Formula; Symmetry; Case; Method; Remark; Result
V3SiN; #63; -; ML-GGA-PBEsol; -; phonon-limited resistivity at 300 K 47 μΩ cm
(101) Ba2TeBr2 surface; #20; -; ML-r²SCAN; -; surface energy 0.28 J/m2
Au2Ga/indium phosphide (100); -; -; ML-r²SCAN; -; interface energy 0.39 J/m²
BaGeO3; C2/c; Sb on Ge's site; ML-DD-RSH-CAM; further charges may be stable; transition level above valence band (+1/0) 4.80 eV
tin(100) coating on layered boron nitride-structured boron nitride (0001); -; -; ML-r²SCAN+rVV10 with HSE06 band edges; -; electron barrier 2.94 eV
Co3Be on amorphous HfO2; -; -; ML-r²SCAN; "a learned potential made the glass; this method failed a lab check"; effective work function 4.10 eV
cubic nickel monoaluminide (110) on top of orthorhombic Bi2GeO5(110); -; -; ML-r²SCAN+rVV10; this method failed a lab check; work of separation 1.38 J/m²
K0.5Na0.5Ta0.5Sb0.5O3/barium titanate grown on LaScO3(001); -; -; an ML model of a dielectric-dependent hybrid + spin-orbit coupling; this method failed a lab check; electron barrier from the first layer into the second -0.95 eV
Ta3WC3; #160; -; ML-r²SCAN; -; plasma frequency 4.12 eV
YMoTlB3; P-3m1; -; ML-r²SCAN; -; plasma frequency 3.24 eV
SrCaAl4O8; #4; -; ML-r²SCAN; -; electronic permittivity 2.78
amorphous Si0.78Ta0.22O2.11; -; -; ML-r²SCAN; a learned potential made the glass; static dielectric constant 5.58